Within ML-r2SCAN with HSE06 band edges, GaAs(100) covered by Ti2Pd (remark: this method failed a lab check) is found to have an electron barrier of 0.51 eV. Within ML-r2SCAN with HSE06 band edges, AlN(0001) covered by Au (remark: this method failed a lab check) is found to have an electron barrier of 2.50 eV. CdTe(110) covered by CoGa3 was studied in ML-r2SCAN with HSE06 band edges (remark: this method failed a lab check), where its electron barrier equals 0.21 eV. Ge(111) covered by Au3Zn was studied in ML-r2SCAN with HSE06 band edges (remark: this method failed a lab check), where its electron barrier equals 0.70 eV. Within ML-r2SCAN with HSE06 band edges, CdS(0001) covered by VAu2 (remark: this method failed a lab check) is found to have an electron barrier of 0.17 eV. α-Ga2O3(0001) covered by Pt3Sn was studied in ML-r2SCAN with HSE06 band edges (remark: this method failed a lab check), where its electron barrier equals 1.47 eV. Within ML-r2SCAN with HSE06 band edges, Ge(100) covered by NbS (remark: this method failed a lab check) is found to have an electron barrier of 0.51 eV. Within ML-r2SCAN with HSE06 band edges, GdSi on GaN(10-10) (remark: this method failed a lab check; 4f levels left out) is found to have an electron barrier of 0.91 eV. Within ML-r2SCAN with HSE06 band edges, SiGe(100) covered by PdPb2 (remark: this method failed a lab check) is found to have an electron barrier of 0.79 eV. Within ML-r2SCAN with HSE06 band edges, 3C-SiC(100) covered by GdB2 (remark: this method failed a lab check; 4f levels left out) is found to have an electron barrier of 0.50 eV. Within ML-r2SCAN with HSE06 band edges, Ru2Si on 4H-SiC(0001) (remark: this method failed a lab check) is found to have an electron barrier of 1.35 eV. 6H-SiC(0001) covered by Be4B was studied in ML-r2SCAN with HSE06 band edges (remark: this method failed a lab check), where its electron barrier equals 0.63 eV. Within ML-r2SCAN with HSE06 band edges, GaN(000-1) covered by VIr (remark: this method failed a lab check) is found to have an electron barrier of 0.53 eV. Within ML-r2SCAN with HSE06 band edges, TaPd2 on 4H-SiC(000-1) (remark: this method failed a lab check) is found to have an electron barrier of 1.24 eV. Within ML-r2SCAN with HSE06 band edges, Mo3Ge on 6H-SiC(000-1) (remark: this method failed a lab check) is found to have an electron barrier of 1.26 eV. Within ML-r2SCAN with HSE06 band edges, O-terminated diamond(110) covered by CrB (remark: this method failed a lab check) is found to have an electron barrier of 3.14 eV. H-terminated diamond(110) covered by Sc3Si5 was studied in ML-r2SCAN with HSE06 band edges (remark: this method failed a lab check), where its electron barrier equals 4.87 eV. Within ML-r2SCAN with HSE06 band edges, Y2Au on AlN(000-1) (remark: this method failed a lab check) is found to have an electron barrier of 2.06 eV. Within ML-r2SCAN with HSE06 band edges, AlN(0001) covered by YGa6 (remark: this method failed a lab check) is found to have an electron barrier of 2.20 eV. diamond(100) covered by Mo3Ga was studied in ML-r2SCAN with HSE06 band edges (remark: this method failed a lab check), where its electron barrier equals 4.08 eV. Within ML-r2SCAN with HSE06 band edges, AlN(0001) covered by Mg2Er (remark: this method failed a lab check; 4f levels left out) is found to have an electron barrier of 2.62 eV. Within ML-r2SCAN with HSE06 band edges, TiSb on Ge(111) (remark: this method failed a lab check) is found to have an electron barrier of 0.49 eV. β-Ga2O3(100) covered by Sc3FeC4 was studied in ML-r2SCAN with HSE06 band edges (remark: this method failed a lab check), where its electron barrier equals 0.02 eV. β-Ga2O3(001) covered by LaGe was studied in ML-r2SCAN with HSE06 band edges (remark: this method failed a lab check), where its electron barrier equals -0.12 eV.